Estimated by a model fitted to DFT

With ML-r2SCAN+rVV10, we obtain for Pm-3m SrTl(110) on P63/mmc Tb(0001) a W_sep of 1.62 J/m².
With ML-r2SCAN+rVV10, we obtain for Al(001)/N-terminated Ta2N(0001) (remark: this method has passed no lab check, and failed one on pairs that react) a W_sep of 2.28 J/m².
With ML-r2SCAN+rVV10, we obtain for La(111)/OsB2(110) (remark: this method has passed no lab check, and failed one on pairs that react) a W_sep of 3.28 J/m².
With ML-r2SCAN+rVV10, we obtain for the SiO2(101) [P41212]/AlF3(10-11) interface a W_sep of 2.34 J/m².
Calculations on Fm-3m Ag(100) on Imm2 Cu2GeTe3(010) with ML-r2SCAN+rVV10 yield a W_sep of 0.98 J/m².
Calculations on Im-3m Ra(100) on Fd-3m Y2Ti2O7(100) with ML-r2SCAN+rVV10 (remark: this method failed a lab check: work of separation) yield a W_sep of 1.12 J/m².
Calculations on the MoSi2(110)/KNdTe2(0001) interface with ML-r2SCAN+rVV10 (remark: this method failed a lab check: work of separation) yield a W_sep of 0.37 J/m².
With ML-r2SCAN+rVV10, we obtain for Cd(0001)/Zr-terminated SrZrO3(101) (remark: this method failed a lab check: a work of adhesion's change between two substrates) a W_sep of 0.64 J/m².
Calculations on the V(110)/AgGaSe2(103) interface with ML-r2SCAN+rVV10 (remark: this method failed a lab check: work of separation) yield a W_sep of 2.88 J/m².
Calculations on the PtSe2(0001)/VTc(111) interface with ML-r2SCAN+rVV10 yield a W_sep of 2.1 J/m².
With ML-r2SCAN+rVV10, we obtain for the Mo3Ge(100)/NbGa3(101) interface a W_sep of 3.64 J/m².
Calculations on the ZnCl2(110)/TcP3(100) interface with ML-r2SCAN+rVV10 yield a W_sep of 0.68 J/m².
With ML-r2SCAN+rVV10, we obtain for the Ni3S2(10-11)/Na(100) interface a W_sep of 1.25 J/m².
Calculations on the Ti2N(110)/KPrS2(0001) interface with ML-r2SCAN+rVV10 (remark: this method failed a lab check: work of separation) yield a W_sep of 0.85 J/m².
With ML-r2SCAN+rVV10, we obtain for Ce(111)/MgO(001) (remark: this method failed a lab check: a work of adhesion's change between two substrates) a W_sep of 0.95 J/m².
Calculations on Pm-3m ZrRu(100) on P-6m2 GaSe(0001) with ML-r2SCAN+rVV10 (remark: this method failed a lab check: work of separation) yield a W_sep of 2.12 J/m².